# Learned estimates of DFT results for materials that may not exist

Crystal	Space group	Method	Long-wavelength refractive-index anisotropy
Ba2OClF	Cmcm	ML-r²SCAN shifted to the HSE06 gap	0.03
BaTb2MgHgS6	Cmcm	ML-r²SCAN+rVV10 shifted to the HSE06 gap	0.06
Pd2B2O5	Pmma	ML-r²SCAN shifted to the HSE06 gap	0.25
CsKPtF6	P31m	ML-r²SCAN shifted to the HSE06 gap	0.017
Li2As2Se6	C2/m	ML-r²SCAN shifted to the HSE06 gap	0.5
Mg2BeS3	Imm2	ML-r²SCAN shifted to the HSE06 gap	0.017
YPuO5	P-1	ML-r²SCAN shifted to the HSE06 gap	0.17
BiP2O6F	C2221	ML-r²SCAN+rVV10 shifted to the HSE06 gap	0.04